Y6WO12 (R-3), interstitial O, in the growth that favours it most
functional: ML-r2SCAN with HSE06 band edges
remark: further charges may be stable
energy of formation for net charge +2 with the electron chemical potential at the VBM: 0.60 eV

InLa₃O₆ (Cmc2₁), Nb_In center, at the chemical potential limit most favorable to the defect
functional: ML-r2SCAN with HSE06 band edges
remark: further charges may be stable
energy of formation for net charge +2 with the electron chemical potential at the VBM: -4.88 eV

HgMg₂S₃ (Cc), S_Hg center, at the chemical potential limit most favorable to the defect
functional: ML-r2SCAN+rVV10 with HSE06 band edges
remark: further charges may be stable
energy of formation for net charge +2 with the electron chemical potential at the VBM: 0.67 eV

CdMn₂S₃ (Cc), Cd_S center, at the chemical potential limit most favorable to the defect
functional: ML-r2SCAN+rVV10 with HSE06 band edges
remark: further charges may be stable
energy of formation for net charge +2 with the electron chemical potential at the VBM: -0.31 eV

HfCa₂O₄ (Pbam), N_O center, at the chemical potential limit most favorable to the defect
functional: ML-r2SCAN with HSE06 band edges
remark: further charges may be stable
energy of formation for net charge +2 with the electron chemical potential at the VBM: -0.07 eV

ordered Cd₀.₇₅Mg₀.₂₅Se (P4̄3m), V_Se center, at the chemical potential limit most favorable to the defect
functional: ML-r2SCAN+rVV10 with HSE06 band edges
remark: further charges may be stable
energy of formation for net charge +2 with the electron chemical potential at the VBM: -0.52 eV

ordered Ga₀.₈₇₅Al₀.₁₂₅P (F4̄3m), Pm_Ga center, at the chemical potential limit most favorable to the defect
functional: ML-r2SCAN with HSE06 band edges
remark: further charges may be stable
energy of formation for net charge +2 with the electron chemical potential at the VBM: 3.27 eV

Ga₂ZnSiAs₄ (I4̄2m), vanadium substituting for zinc, at the chemical potential limit most favorable to the defect
functional: ML-r2SCAN with HSE06 band edges
remark: further charges may be stable
energy of formation for net charge +2 with the electron chemical potential at the VBM: 1.22 eV

Al₂SiO₅ (P1̄), Sc_Al center, at the chemical potential limit most favorable to the defect
functional: ML-r2SCAN with HSE06 band edges
remark: further charges may be stable
energy of formation for net charge +2 with the electron chemical potential at the VBM: 0.06 eV

In₄CdAs₄Se (R3m), V_Se center, at the chemical potential limit most favorable to the defect
functional: ML-r2SCAN with HSE06 band edges
remark: further charges may be stable
energy of formation for net charge +2 with the electron chemical potential at the VBM: 0.93 eV

BaY2Si2O7F2 (P-1), V on Y's site, in the growth that favours it most
functional: ML-r2SCAN with HSE06 band edges
remark: further charges may be stable
energy of formation for net charge +2 with the electron chemical potential at the VBM: -2.41 eV

Sn₂SrBr₆ (C2/m), V_Br center, at the chemical potential limit most favorable to the defect
functional: ML-r2SCAN with HSE06 band edges
remark: further charges may be stable
energy of formation for net charge +2 with the electron chemical potential at the VBM: -1.22 eV

HgMg3S4 (P-43m), Hg on Mg's site, in the growth that favours it most
functional: ML-r2SCAN+rVV10 with HSE06 band edges
remark: further charges may be stable
energy of formation for net charge +2 with the electron chemical potential at the VBM: -0.12 eV

TeO₂ (P4₁2₁2), Cuᵢ center, at the chemical potential limit most favorable to the defect
functional: ML-r2SCAN with HSE06 band edges
remark: further charges may be stable
energy of formation for net charge +2 with the electron chemical potential at the VBM: -2.03 eV

W₃Bi₂O₁₂ (P2₁/c), Bi_W center, at the chemical potential limit most favorable to the defect
functional: ML-r2SCAN with HSE06 band edges
remark: further charges may be stable
energy of formation for net charge +2 with the electron chemical potential at the VBM: 2.87 eV

Ho₂Te₄O₁₁ (C2/c), Ho_Te center, at the chemical potential limit most favorable to the defect
functional: ML-r2SCAN with HSE06 band edges
remark: further charges may be stable
energy of formation for net charge +2 with the electron chemical potential at the VBM: 0.61 eV

HfS₃ (P2₁/m), N_S center, at the chemical potential limit most favorable to the defect
functional: ML-r2SCAN+rVV10 with HSE06 band edges
remark: further charges may be stable
energy of formation for net charge +2 with the electron chemical potential at the VBM: 2.16 eV

ordered Cd₀.₂₅Zn₀.₇₅Te (Pmn2₁), Te_Zn center, at the chemical potential limit most favorable to the defect
functional: ML-r2SCAN+rVV10 with HSE06 band edges
remark: further charges may be stable
energy of formation for net charge +2 with the electron chemical potential at the VBM: 1.17 eV

VLi₂RbS₄ (Ama2), Vac_V center, at the chemical potential limit most favorable to the defect
functional: ML-r2SCAN with HSE06 band edges
remark: further charges may be stable
energy of formation for net charge +2 with the electron chemical potential at the VBM: 0.08 eV

Mg4Hg8Se9S3 (C2/m), V on Mg's site, in the growth that favours it most
functional: ML-r2SCAN with HSE06 band edges
remark: further charges may be stable
energy of formation for net charge +2 with the electron chemical potential at the VBM: -0.42 eV

GeSe₂ (P2₁/c), As_Se center, at the chemical potential limit most favorable to the defect
functional: ML-r2SCAN+rVV10 with HSE06 band edges
remark: further charges may be stable
energy of formation for net charge +2 with the electron chemical potential at the VBM: 0.62 eV

ordered AlSb₀.₇₅As₀.₂₅ (P4̄3m), V_Sb center, at the chemical potential limit most favorable to the defect
functional: ML-r2SCAN+rVV10 with HSE06 band edges
remark: further charges may be stable
energy of formation for net charge +2 with the electron chemical potential at the VBM: 2.68 eV

SrMg2As2 (P-3m1), C on As's site, in the growth that favours it most
functional: ML-r2SCAN+rVV10 with HSE06 band edges
remark: further charges may be stable
energy of formation for net charge +2 with the electron chemical potential at the VBM: 2.90 eV

Ga₂Ba₄O₇ (P2₁/c), N_O center, at the chemical potential limit most favorable to the defect
functional: ML-r2SCAN with HSE06 band edges
remark: further charges may be stable
energy of formation for net charge +2 with the electron chemical potential at the VBM: -1.43 eV